Surrogate-model predictions

MgF2(110) with a CdSnAs2(101) overlayer | ML-r²SCAN+rVV10 | interfacial work of separation 0.39 J/m^2
ZrGe2(010) with a Pd2Si(10-10) overlayer | ML-r²SCAN+rVV10 | interfacial work of separation 2.83 J/m^2
hexagonal GaN(11-20) with a SrZnO2(001) overlayer | ML-r²SCAN+rVV10 | interfacial work of separation 1.63 J/m^2
YGe3(001) with a Zn(0001) overlayer | ML-r²SCAN+rVV10 | interfacial work of separation 1.32 J/m^2
Ta3AlC2(0001) with a Nb4N5(100) overlayer | ML-r²SCAN+rVV10 | interfacial work of separation 3.77 J/m^2
Fm-3m Pd(100) on P-3m1 BaMg2As2(10-11) | ML-r²SCAN+rVV10 (remark: this method failed a lab check: work of separation) | interfacial work of separation 1.95 J/m^2
IrO2(100) with an Ag(100) overlayer | ML-r²SCAN+rVV10 | interfacial work of separation 1.56 J/m^2
P4/nmm BiOF(001) on P43212 ZnP2(001) | ML-r²SCAN+rVV10 | interfacial work of separation 0.43 J/m^2
MnPS3(001) with a Na(110) overlayer | ML-r²SCAN+rVV10 (remark: this method failed a lab check: work of separation) | interfacial work of separation 0.69 J/m^2
Si2N2O(100) with a HoTl(100) overlayer | ML-r²SCAN+rVV10 (remark: this method failed a lab check: work of separation) | interfacial work of separation 3.82 J/m^2
Fd-3m LaNi2(100) on Fm-3m Cu(110) | ML-r²SCAN+rVV10 | interfacial work of separation 3.06 J/m^2
V3B2(100) with a CuAu3(110) overlayer | ML-r²SCAN+rVV10 | interfacial work of separation 3.98 J/m^2
Pnma TiB(101) on Imma SiB3(110) | ML-r²SCAN+rVV10 (remark: this method failed a lab check: work of separation) | interfacial work of separation 4.62 J/m^2
HoTe(100) with a V6C5(0001) overlayer | ML-r²SCAN+rVV10 | interfacial work of separation 2.2 J/m^2
BaBr2(101) with an YVO4(110) overlayer | ML-r²SCAN+rVV10 | interfacial work of separation 0.64 J/m^2
TiSi2(010) (Cmcm) with a PtTe(0001) overlayer | ML-r²SCAN+rVV10 | interfacial work of separation 1.75 J/m^2